{"formula": "rhombohedral K2PbTa6Br18", "sg": "No. 148", "xc": "ML-DFT-r2SCAN", "elastic constant C13 [GPa]": 13}
{"formula": "Ba2Y2O5", "sg": "P4/mmm", "xc": "ML-DFT-HSE06", "refractive index (RI)": 1.92}
{"formula": "monoclinic Zr4As11Si", "sg": "No. 8", "xc": "ML-DFT-r2SCAN", "interband imaginary permittivity ε″ at 1.25 eV": 21.1}
{"formula": "hexagonal Sc6CuZn2", "sg": "No. 189", "xc": "ML-DFT-r2SCAN", "interband imaginary permittivity ε″ at 2 eV": 13.2}
{"formula": "tetragonal Sc2RuZnIn", "sg": "No. 123", "xc": "ML-DFT-r2SCAN", "lowest of the three principal unscreened plasma energies [eV]": 4.05}
{"formula": "CaAg2Al", "sg": "Fm-3m", "xc": "ML-DFT-r2SCAN", "plasmonic quality factor −ε_1/ε_2 at 633 nm": 1.45}
{"formula": "triclinic Ba2ScTaN4", "sg": "No. 1", "xc": "ML-r2SCAN + SOC", "SOC-corrected r2SCAN band gap [eV]": 2.19}
{"formula": "triclinic S8H8EuBiO9", "sg": "No. 2", "xc": "ML-r2SCAN+rVV10", "log-log slope of magnetic moment versus volume": 0.03}